{"compound": "Rb₂Ba₂CaTi₂SiO₁₀", "space_group": "Pc", "system": "(0 0 1) face", "method": "ML-r2SCAN meta-GGA", "E_surf [J m-2]": 0.45}
{"compound": "TiO(TeO₄)", "space_group": "C2/c", "system": "(0 1 0) face", "method": "ML-r²SCAN+rVV10", "E_surf [J m-2]": 0.97}
{"compound": "Ag₂Zn₃ThTe₂O₁₂", "space_group": "I4₁/acd", "system": "(1 1 2) face", "method": "ML-r2SCAN meta-GGA", "E_surf [J m-2]": 1.09}
{"compound": "FeInCrS₄", "space_group": "Imma", "system": "(0 0 1) face", "method": "ML-r2SCAN meta-GGA", "E_surf [J m-2]": 0.61}
{"compound": "InLu₃O₆", "space_group": "Ibam", "system": "(0 1 0) face", "method": "ML-r2SCAN meta-GGA", "E_surf [J m-2]": 1.28}
{"compound": "Zr3Ni3C", "space_group": "Fd-3m", "system": "(111) surface", "method": "ML-r2SCAN meta-GGA", "E_surf [J m-2]": 2.03}
{"compound": "ZnCoO₂", "space_group": "C2", "system": "(1 0 -1) face", "method": "ML-r2SCAN meta-GGA", "E_surf [J m-2]": 1.04}
{"compound": "CaRu₂Al₂B", "space_group": "P4/mmm", "system": "(1 1 2) face", "method": "ML-r2SCAN meta-GGA", "E_surf [J m-2]": 1.77}
{"compound": "SnTe₂O₆F₂", "space_group": "I4₁/amd", "system": "(1 1 4) face", "method": "ML-r²SCAN+rVV10", "E_surf [J m-2]": 0.54}
{"compound": "AgBe₂GaS₄", "space_group": "I-42m", "system": "(1 0 2) face", "method": "ML-r2SCAN meta-GGA", "E_surf [J m-2]": 0.51}
{"compound": "KThIr₃Ge₃", "space_group": "P4/nmm", "system": "(1 1 1) face", "method": "ML-r²SCAN+rVV10", "E_surf [J m-2]": 1.15}
{"compound": "IrTaO5", "space_group": "P2/m", "system": "(111) surface", "method": "ML-r2SCAN meta-GGA", "E_surf [J m-2]": 1.12}
{"compound": "Ba2GeTe2S2", "space_group": "P21/m", "system": "(10-1) surface", "method": "ML-r²SCAN+rVV10", "E_surf [J m-2]": 0.37}
{"compound": "TaWMn₂", "space_group": "Fm-3m", "system": "(1 0 0) face", "method": "ML-r2SCAN meta-GGA", "E_surf [J m-2]": 3.36}
{"compound": "Ba₂Ni(BO₃)₂", "space_group": "C2/m", "system": "(0 2 1) face", "method": "ML-r²SCAN+U", "E_surf [J m-2]": 0.65}
{"compound": "Al₃Cr₂FeTe₃O₁₅", "space_group": "P4bm", "system": "(1 0 0) face", "method": "ML-r²SCAN+U", "E_surf [J m-2]": 1.19}
{"compound": "Ca₂BiTaO₆", "space_group": "P2₁", "system": "(1 1 0) face", "method": "ML-r2SCAN meta-GGA", "E_surf [J m-2]": 0.93}
{"compound": "AgGeSbSe₃", "space_group": "P3m1", "system": "(10-12) face", "method": "ML-r2SCAN meta-GGA", "E_surf [J m-2]": 0.24}
{"compound": "Bi₅BSe₄", "space_group": "I4/m", "system": "(0 0 1) face", "method": "ML-r2SCAN meta-GGA", "E_surf [J m-2]": 0.15}
{"compound": "Ti₃SnN₂", "space_group": "P6₃/mmc", "system": "(10-10) face", "method": "ML-DFT (PBEsol)", "E_surf [J m-2]": 1.55}
{"compound": "Cs₂KRh(CN)₆", "space_group": "P2₁/c", "system": "(0 0 1) face", "method": "ML-r2SCAN meta-GGA", "E_surf [J m-2]": 0.17}
{"compound": "NiPtCu", "space_group": "P4/nmm", "system": "(110) surface", "method": "ML-r2SCAN meta-GGA", "E_surf [J m-2]": 1.83}
{"compound": "SnMnCu6", "space_group": "Fm-3m", "system": "(100) surface", "method": "ML-r2SCAN meta-GGA", "E_surf [J m-2]": 1.34}
{"compound": "CsBiS₂", "space_group": "C2/c", "system": "(1 1 1) face", "method": "ML-r2SCAN meta-GGA", "E_surf [J m-2]": 0.14}
{"compound": "MgGeBi2", "space_group": "P-1", "system": "(010) surface", "method": "ML-r²SCAN+rVV10", "E_surf [J m-2]": 0.42}
{"compound": "TaVNi", "space_group": "Cmcm", "system": "(1 3 0) face", "method": "ML-r2SCAN meta-GGA", "E_surf [J m-2]": 2.85}
{"compound": "Ba₂SeF₂", "space_group": "I4/mmm", "system": "(1 0 1) face", "method": "ML-r²SCAN+rVV10", "E_surf [J m-2]": 0.66}
{"compound": "NbW", "space_group": "Fd-3m", "system": "(211) surface", "method": "ML-r2SCAN meta-GGA", "E_surf [J m-2]": 3.19}
{"compound": "Ag2MgGeS4", "space_group": "I-42m", "system": "(103) surface", "method": "ML-r²SCAN+rVV10", "E_surf [J m-2]": 0.66}
{"compound": "NaCa₂V₄Si₈O₂₄", "space_group": "C2/m", "system": "(0 0 1) face", "method": "ML-r2SCAN meta-GGA", "E_surf [J m-2]": 0.51}
{"compound": "Ba₇ScRu₄", "space_group": "P-31m", "system": "(11-20) face", "method": "ML-DFT (PBEsol)", "E_surf [J m-2]": 0.36}
{"compound": "Co₂Zr₂₅H₄₈", "space_group": "R3m", "system": "(10-11) face", "method": "ML-r²SCAN+rVV10", "E_surf [J m-2]": 1.61}